Machine-learning estimates, not calculations

When interstitial ruthenium (Ruᵢ) diffusion in zinc-blende gallium(III) phosphide (doubly positive) is calculated with ML-DFT-HSE06, the migration barrier is 1.4 eV.
When interstitial arsenic (Asᵢ) diffusion in rhombohedral lanthanum aluminum oxide (net charge +5) is calculated with ML-estimated DFT-r2SCAN, the migration barrier is 2.92 eV.